Wherever a method is named below, the value is a machine-learned estimate of what it would give, not a calculation or measurement. Some random noise has been added.

According to ML-r2SCAN meta-GGA, the best-site segregation energy for As at a site normally held by Si at the boundary between SiGe(100) and a film of Mo2C (ζ-Fe2N type) (remark: an idealized interface) equals -0.96 eV.
With the ML-HSE06 hybrid DFT functional, the E_bind (energy cost of separating the pair) for neutral defects for a defect pair of arsenic-site carbon and a zirconium interstitial (C_{As}–Zr_{i}) in zinc-blende BAs works out to about 2.0 eV.
For reference, the ML-r2SCAN meta-GGA interface segregation energy (lowest-energy interface site minus semiconductor bulk site) for a single Nb interstitial at the interface that Ge(100) forms with Cd (remark: an idealized interface) is -1.9 eV.
With the ML-r2SCAN meta-GGA functional, the solute segregation energy (energy with the dopant at its preferred interface site less that with it in the semiconductor) for As occupying one Si site at the buried interface of VGe2-covered SiGe(100) (remark: an idealized interface) works out to about -1.07 eV.
Note on Hf-terminated orthorhombic perovskite-structured SrHfO3(101) coated with TiAl(101), with a sheet density of 9.8e14 P atoms per cm² at the boundary (remark: not checked against measurements): work of separation with ML-r2SCAN meta-GGA is 0.41 J m⁻².
As for RuAl(110) in contact with ζ-Fe2N-structured Mo2C(111) across an interface containing F at a dose of 7.5e14 cm^-2 (remark: this method has passed no lab check, and failed one on pairs that react), the work of adhesion (energy per area to part the interface into relaxed surfaces, leaving the impurity where the energy is lower) with ML-r2SCAN+rVV10 comes out at 1.3 J m⁻².
The Eb (neutral pair from neutral constituents, positive if bound) for the Ca–vacancy complex (Ca(Si)–V(Si)) in Si, according to ML-HSE06 hybrid DFT, is 3.2 eV.
The short answer is that the ML-HSE06 hybrid DFT E_bind (neutral pair from neutral constituents, energy released on pairing) for the (Mg(Ge)–Ta(Ge)) defect complex in zinc-blende SiGe (long-range-ordered alloy) is 1.7 eV.
With ML-HSE06 hybrid DFT, the complex binding energy (neutral pair from neutral constituents, positive means attraction) for the As_S–Mn_Mo pair in 2H-molybdenum disulfide is 0.53 eV.
Going by ML-r2SCAN+rVV10, the work of separation (relaxed separated slabs minus the joined interface, per unit area, with the impurity on its preferred side) for W(110) bonded to rock salt-structured ZrC(110) with 4.8e14 F atoms per square centimetre in between (remark: this method has passed no lab check, and failed one on pairs that react) should be 3.6 J m⁻².
Modelling a pair made of S in an interstitial position and Nb in an interstitial position (Sᵢ–Nbᵢ) in rutile GeO₂ (P4₂/mnm, No. 136) with ML-HSE06 hybrid DFT, one finds that the binding energy (positive if they attract) (between neutral defects) is 3.0 eV.
As for Hf on In's site next to interstitial Ta in CuAu-I ordered InGaAs2 (P-4m2, an ordered alloy), the binding energy E$_{b}$ for neutral pair from neutral constituents (energy released on pairing) with ML-HSE06 hybrid DFT comes out at 1.1 eV.
Entry for a Fe dopant on a Ge site next to a Ga dopant on a Si site (Fe_{Ge}–Ga_{Si}) in zinc-blende Si₀.₅Ge₀.₅ (ordered mixed crystal): ML-HSE06 hybrid DFT E_bind (neutral pair from neutral constituents, energy cost of separating the pair) = -0.09 eV.
For an interface between MgGa2 and Si(111) containing interstitial Ru (remark: an idealized interface), ML-r2SCAN meta-GGA gives the dopant segregation energy (best interface site relative to the semiconductor interior, negative if the interface is preferred) as -2.2 eV.
For a system consisting of HfMo2 on Si(100) with one B atom in an interstitial position at the interface (remark: an idealized interface), the ML-r2SCAN meta-GGA best-site segregation energy (interface minus semiconductor interior) is about -3.4 eV.
For reference, the ML-r2SCAN+rVV10 work of separation (relaxed, with the impurity staying on whichever surface gives the lower energy) for Rh(111) on lithiophosphate-structured Li3PO4(110) with 6.5 atoms/nm² of O between them (remark: this method failed a lab check: a work of adhesion's change between two substrates) is 0.8 J m⁻².
Note that the ML-HSE06 hybrid DFT incremental interstitial binding energy for a complex of one vacancy and two C on adjoining lattice sites in silicon-I after capturing the Fe_i defect (remark: all defects neutral) is 3.5 eV.
